Values estimated by a neural network for known or invented materials (not simulated directly):

When MnTaFeIn in No. 216 is calculated with ML-r2SCAN, the μ_0M_s is 0.951 T.